K<sub>2</sub>RhBr<sub>5</sub> [Cmcm, #63] by ML-r2SCAN+rVV10 (remark: without LO-TO splitting) → highest Γ-point phonon frequency 256 cm-1
CsClO<sub>3</sub> [R3m, #160] by ML-r²SCAN (remark: without LO-TO splitting) → highest Γ-point phonon frequency 947 cm-1
MnSiS<sub>4</sub> [C2/m, #12] by ML-r2SCAN+rVV10 (remark: without LO-TO splitting) → highest Γ-point phonon frequency 456 cm-1
SrMg15ZnCu15O32 [P4/mmm] by ML-r²SCAN (remark: without LO-TO splitting) → highest Γ-point phonon frequency 645 cm-1
wakefieldite (YVO<sub>4</sub>) by ML-r2SCANh (remark: without LO-TO splitting) → highest Γ-point phonon frequency 924 cm-1
Nd<sub>2</sub>ZnO<sub>4</sub> [C2/m, #12] by ML-r2SCANh (remark: without LO-TO splitting) → highest Γ-point phonon frequency 702 cm-1
CaLaCrTiO<sub>6</sub> [Pc, #7] by ML-r2SCAN+U (remark: without LO-TO splitting) → highest Γ-point phonon frequency 769 cm-1
Al<sub>3</sub>Zn<sub>2</sub>Cr<sub>3</sub>F<sub>14</sub> [Cm, #8] by ML-r2SCAN+U (remark: without LO-TO splitting) → highest Γ-point phonon frequency 650 cm-1